| crystal | space group | functional | G [GPa] |
|---|---|---|---|
| NaZr2N3 | I4/mmm | ML-r²SCAN | 80 |
| TiV4Ir5 | Amm2 | ML-r²SCAN | 128 |
| CoV2N3 | Amm2 | ML-r²SCAN | 152 |
| ordered Hf0.5Zr1.5Si | Fmm2 | ML-r²SCAN | 101 |